Surrogate-model predictions for known or invented materials (not calculations):

ML-r2SCAN+rVV10 with HSE06 band edges predicts that tetragonal Ba2ZnN2(001) covered by tetragonal Ba4As2O(001) has a band offset VBM(Ba4As2O) − VBM(Ba2ZnN2) of 0.30 eV. ML-r2SCAN+rVV10 with HSE06 band edges gives tetragonal HgCdTe2(100) [zincblende (110)] covered by monoclinic MgV2O6(001), lattice match 3 a band offset VBM(MgV2O6) − VBM(HgCdTe2) of -2.77 eV. ML-r2SCAN+rVV10 with HSE06 band edges gives Fm-3m PbS(100) on P3121 Se(10-10) a band offset VBM(PbS) − VBM(Se) of 0.90 eV. ML-r2SCAN+rVV10 with HSE06 band edges gives trigonal MgI2(0001) covered by cubic SrCl2(111) a band offset VBM(SrCl2) − VBM(MgI2) of -1.25 eV. ML-r2SCAN+rVV10 with HSE06 band edges gives orthorhombic Cd2GeAs4(100) covered by hexagonal BN(0001) a band offset VBM(BN) − VBM(Cd2GeAs4) of -1.92 eV. ML-r2SCAN+rVV10 with HSE06 band edges predicts that orthorhombic GeSe(001) covered by perovskite PrScO3(100) (remark: 4f levels left out) has a band offset VBM(PrScO3) − VBM(GeSe) of -2.71 eV. ML-r2SCAN+rVV10 with HSE06 band edges gives trigonal SiO2(01-11) covered by orthorhombic PbBr2(100) a band offset VBM(PbBr2) − VBM(SiO2) of 1.95 eV. ML-r2SCAN+rVV10 with HSE06 band edges predicts that tetragonal K2MgH4(001) covered by brownmillerite Ba2In2O5(100), lattice match 2 has a band offset VBM(Ba2In2O5) − VBM(K2MgH4) of 1.30 eV.